Estimated by a model fitted to DFT

HoHg(111) (Pm-3m)/VNi3(112) (I4/mmm); surrogate r2SCAN+rVV10; ideal work of separation (W_sep): 3.23 J m-2
NiSi3P4(100) (I-42m)/TiS3(001) (P21/m); surrogate r2SCAN+rVV10; ideal work of separation (W_sep): 0.18 J m-2
GeF2(101) (P212121)/YCrO3(110) (Pnma); surrogate r2SCAN+rVV10; ideal work of separation (W_sep): 1.22 J m-2
Imma SiB3(100) on F-43m InAs(110); surrogate r2SCAN+rVV10; ideal work of separation (W_sep): 2.19 J m-2